Machine-learning estimates, not calculations

According to estimated r2SCAN+rVV10, YZn(100) on top of LuPd(111) has a work of separation W_sep of 2.71 J/m^2.
According to estimated r2SCAN+rVV10, the Ce(001)–ReB₂(112̄0) (rhenium diboride type) interface (remark: this method has passed no lab check, and failed one on pairs that react) has a work of separation W_sep of 3.97 J/m^2.
At the estimated r2SCAN+rVV10 level, P63/mmc La(0001) on I-42d ZnSnAs2(110) (remark: this method failed a lab check: work of separation) shows a work of separation W_sep of 2.24 J/m^2.
According to estimated r2SCAN+rVV10, cubic GeTe(111) on top of Ag₃PS₄(010) has a work of separation W_sep of 0.4 J/m^2.
According to estimated r2SCAN+rVV10, the Y(0001)–Sr-terminated SrZrO₃(010) (orthorhombic perovskite type) interface (remark: this method failed a lab check: a work of adhesion's change between two substrates) has a work of separation W_sep of 1.48 J/m^2.
According to estimated r2SCAN+rVV10, MoN(101̄0) on top of NiMnSb(110) has a work of separation W_sep of 2.5 J/m^2.
According to estimated r2SCAN+rVV10, YSb(100) on top of ZrAl₃(001) has a work of separation W_sep of 1.38 J/m^2.
According to estimated r2SCAN+rVV10, Fm-3m Al(100) on Pa-3 PdAs2(100) has a work of separation W_sep of 1.73 J/m^2.
At the estimated r2SCAN+rVV10 level, AgBr(111) on top of TiS₂(0001) shows a work of separation W_sep of 0.51 J/m^2.
According to estimated r2SCAN+rVV10, the Be(0001)–BeAl₂O₄(101) (olivine type) interface (remark: this method failed a lab check: a work of adhesion's change between two substrates) has a work of separation W_sep of 1.16 J/m^2.
At the estimated r2SCAN+rVV10 level, K₃AuO(110) on top of Sr₃SiO(100) shows a work of separation W_sep of 1.35 J/m^2.
At the estimated r2SCAN+rVV10 level, VB₂(101̄1) on top of BaCu₂Se₂(100) (remark: this method failed a lab check: work of separation) shows a work of separation W_sep of 1.72 J/m^2.